For the model, Bi0.01Yb0.99VO4 gets an ML-estimated thermal conductivity of 4.5 W/mK.
The room-temperature ML-estimated heat conductivity of RbAlSe2 (rubidium aluminum selenide) is 0.50 W m⁻¹ K⁻¹.